Rough figures, taken from calculations and perturbed at random

monoclinic HfO2 in P21/c, S on O's site next to Ta on Hf's site
functional: approximate HSE06 hybrid DFT
remark: a level of S_O–Ta_Hf may be missing
pairing energy for S_{O}^{0} + Ta_{Hf}^{+} -> (S_{O}-Ta_{Hf})^{+} (positive means attraction): 0.2 eV

h-boron nitride, boron–carbon defect pair (B_{N}–C_{N})
functional: approximate HSE06 hybrid DFT
remark: B_N(+1) may not be converged
pairing energy for B_{N}^{+} + C_{N}^{0} -> (B_{N}-C_{N})^{+} (positive means attraction): 1.98 eV

alpha-aluminum(III) oxide, calcium–yttrium defect pair (Ca_{Al}–Y_{Al})
functional: approximate HSE06 hybrid DFT
pairing energy for Ca_{Al}^{-} + Y_{Al}^{0} -> (Ca_{Al}-Y_{Al})^{-} (positive means attraction): 0.62 eV

rutile GeO2 in P42/mnm, As on Ge's site next to Ga on Ge's site
functional: approximate HSE06 hybrid DFT
pairing energy for As_{Ge}^{+} + Ga_{Ge}^{-} -> (As_{Ge}-Ga_{Ge})^{0} (positive means attraction): 0.56 eV